Surrogate-model predictions

{"compound": "hafnium oxide (100) (polar orthorhombic hafnia structure) with an aluminum(001) overlayer", "method": "ML-r2SCAN+rVV10", "remark": "this method failed a lab check: a work of adhesion's change between two substrates", "work of separation W_sep [J/m²]": 1.14}
{"compound": "bismuth metasilicate (100) (Cmc2_1) covered by VIr3(100) (Pm-3m)", "method": "ML-r2SCAN+rVV10", "remark": "this method failed a lab check: work of separation", "work of separation W_sep [J/m²]": 3.68}
{"compound": "P6/mmm TiB2(10-11) on Fm-3m ScB12(110)", "method": "ML-r2SCAN+rVV10", "work of separation W_sep [J/m²]": 4.01}
{"compound": "molybdenum monoboride (001) (I4_1/amd) covered by diiron boride (001) (I4/mcm)", "method": "ML-r2SCAN+rVV10", "work of separation W_sep [J/m²]": 6.2}
{"compound": "platinum silicide (100) (Pnma) covered by magnesium diboride (10-10) (P6/mmm)", "method": "ML-r2SCAN+rVV10", "work of separation W_sep [J/m²]": 3.19}
{"compound": "ruthenium diarsenide (010) (Pnnm) covered by disilicon dinitride oxide (110) (Cmc2_1)", "method": "ML-r2SCAN+rVV10", "work of separation W_sep [J/m²]": 1.13}
{"compound": "rhodium silicide (110) (P2_13) covered by nickel(111) (Fm-3m)", "method": "ML-r2SCAN+rVV10", "work of separation W_sep [J/m²]": 3.79}
{"compound": "potassium hydride (100) (Fm-3m) covered by PaIr3(100) (Pm-3m)", "method": "ML-r2SCAN+rVV10", "remark": "this method failed a lab check: work of separation", "work of separation W_sep [J/m²]": 1.9}
{"compound": "Hf2Ge(211) (I4/mcm) covered by TaMoN(001) (P4/nmm)", "method": "ML-r2SCAN+rVV10", "work of separation W_sep [J/m²]": 2.34}
{"compound": "platinum diselenide (0001) (P-3m1) covered by Mo3Ga(100) (Pm-3n)", "method": "ML-r2SCAN+rVV10", "work of separation W_sep [J/m²]": 2.02}
{"compound": "Pm-3m ThRh3(111) on Pm-3m NdB6(111)", "method": "ML-r2SCAN+rVV10", "work of separation W_sep [J/m²]": 3.83}
{"compound": "beryllium selenide (111)A (F-43m) covered by tungsten ditelluride (001) (Pmn2_1)", "method": "ML-r2SCAN+rVV10", "remark": "this method failed a lab check: work of separation", "work of separation W_sep [J/m²]": 0.43}
{"compound": "PrPt2(111) (Fd-3m) covered by tantalum(110) (Im-3m)", "method": "ML-r2SCAN+rVV10", "work of separation W_sep [J/m²]": 3.67}
{"compound": "silica(001) (P4_12_12) covered by scandium monosulfide (100) (Fm-3m)", "method": "ML-r2SCAN+rVV10", "remark": "this method failed a lab check: work of separation", "work of separation W_sep [J/m²]": 2.03}
{"compound": "FeAl6(100) (Cmcm) covered by CuAu(110) (P4/mmm)", "method": "ML-r2SCAN+rVV10", "work of separation W_sep [J/m²]": 2.86}
{"compound": "Pnma Ni2Ge(101) on P63/m Sr3GaN3(10-11)", "method": "ML-r2SCAN+rVV10", "remark": "this method failed a lab check: work of separation", "work of separation W_sep [J/m²]": 1.55}
{"compound": "lithium hydride (100) (Fm-3m) covered by molybdenum diboride (01-12) (R-3m)", "method": "ML-r2SCAN+rVV10", "remark": "this method failed a lab check: work of separation", "work of separation W_sep [J/m²]": 1.76}
{"compound": "boron nitride (0001) (layered boron nitride structure) with a CuAu(101) overlayer", "method": "ML-r2SCAN+rVV10", "remark": "this method failed its lab check", "work of separation W_sep [J/m²]": 0.44}
{"compound": "calcium cyanamide (01-12) (R-3m) covered by Pt2Si3(0001) (P6_3/mmc)", "method": "ML-r2SCAN+rVV10", "remark": "this method failed a lab check: work of separation", "work of separation W_sep [J/m²]": 0.77}
{"compound": "bismuth oxyselenide (112) (I4/mmm) covered by Co2FeAl(110) (Fm-3m)", "method": "ML-r2SCAN+rVV10", "remark": "this method failed a lab check: work of separation", "work of separation W_sep [J/m²]": 1.4}
{"compound": "LuRh2(110) (Fd-3m) covered by LiGa(110) (Fd-3m)", "method": "ML-r2SCAN+rVV10", "work of separation W_sep [J/m²]": 2.9}
{"compound": "FeAl6(100) (Cmcm) covered by Ti2GaN(0001) (P6_3/mmc)", "method": "ML-r2SCAN+rVV10", "work of separation W_sep [J/m²]": 3.72}
{"compound": "nickel(111) (Fm-3m) covered by titanium digermanide (010) (Fddd)", "method": "ML-r2SCAN+rVV10", "work of separation W_sep [J/m²]": 3.24}
{"compound": "P-3m1 HfSe2(0001) on R-3m RbTbS2(10-14)", "method": "ML-r2SCAN+rVV10", "work of separation W_sep [J/m²]": 0.25}